Surrogate-model predictions

Crystal & Space group & System & Method & Remark & Result \\
\hline
BN & P63/mmc & migration of interstitial cobalt, hexagonal, charge +1 & ML-predicted r2SCAN & - & activation energy for migration 0.15 eV \\
4H-SiC & - & single Pt atom replacing C next to an interstitial Fe atom & surrogate HSE06 & shallow levels aren't counted & +2/+1 level, VBM-referenced 1.05 eV \\
zinc-blende InP & - & Ga substituting for In next to N in place of one P atom & surrogate HSE06 & - & binding energy when E_F lies at the valence band's top -0.11 eV \\
anatase TiO2 & - & W(i) in charge state +2 & ML-predicted r2SCAN & - & migration barrier 1.82 eV \\
bixbyite Sc2O3 & - & Ge interstitial in the +4 charge state & ML-predicted r2SCAN & - & migration barrier 2 eV \\
In2O3 & - & interstitial Ni atom [+1], bixbyite & surrogate r2SCAN & - & migration barrier 0.66 eV \\
InGaZnO4 & P2/m & S_O substitution paired with a Mn_i interstitial, an ordered alloy & ML-estimated HSE06 & - & equilibrium binding energy at the valence band's top -2.61 eV \\
alpha-Al2O3 & R-3c & complex of Se replacing an O atom and interstitial Na & ML-predicted HSE06 & shallow levels aren't counted & +1/-1 level, VBM-referenced 7.44 eV \\
zinc-blende AlAs & - & 1NN complex of the Ti_Al substitutional defect with Cl substituting for As & ML-predicted HSE06 & shallow levels aren't counted & thermodynamic charge transition level (0/-1) from the valence band 1.97 eV \\
tetragonal SrTiO3 & - & Te occupying one O site as a nearest neighbour of interstitial H & ML-HSE06 & shallow levels aren't counted & +3/+1 charge-state transition energy above the VBM 1.48 eV \\
wurtzite AlN & - & 0 state of mobile interstitial As & estimated HSE06 & - & migration barrier 1.21 eV \\
bulk 2H-MoS2 & - & chlorine on the sulfur site next to gallium substituting for molybdenum & ML-HSE06 & - & binding energy of the pair in charge state 0 1.02 eV \\